ML-r²SCAN predicts that copper containing dissolved hydrogen at 700 kelvin has a ΔG$_{seg}$ (bulk → GB) of -0.20 eV.
ML-r²SCAN predicts that rhodium containing dissolved lithium at 800 kelvin has a ΔG$_{seg}$ (bulk → GB) of -0.26 eV.
ML-r²SCAN gives cobalt containing dissolved lanthanum at 500 kelvin a ΔG$_{seg}$ (bulk → GB) of -1.98 eV.
ML-r²SCAN predicts that titanium containing dissolved manganese at 600 kelvin has a ΔG$_{seg}$ (bulk → GB) of -0.17 eV.
ML-r²SCAN gives aluminum containing dissolved fluorine at 400 kelvin a ΔG$_{seg}$ (bulk → GB) of -0.79 eV.
ML-r²SCAN gives copper containing dissolved hafnium at 750 kelvin a ΔG$_{seg}$ (bulk → GB) of -0.83 eV.
ML-r²SCAN gives aluminum containing dissolved rhenium at 900 kelvin a ΔG$_{seg}$ (bulk → GB) of -0.29 eV.
ML-r²SCAN predicts that tungsten containing dissolved hafnium at 600 kelvin has a ΔG$_{seg}$ (bulk → GB) of -0.66 eV.
ML-r²SCAN predicts that O dissolved in Co (hcp) at 550 K has a ΔG$_{seg}$ (bulk → GB) of -0.90 eV.
ML-r²SCAN gives silver containing dissolved selenium at 750 kelvin a ΔG$_{seg}$ (bulk → GB) of -0.31 eV.
ML-r²SCAN gives tantalum containing dissolved rhenium at 600 kelvin a ΔG$_{seg}$ (bulk → GB) of -0.15 eV.
ML-r²SCAN predicts that copper containing dissolved selenium at 400 kelvin has a ΔG$_{seg}$ (bulk → GB) of -0.86 eV.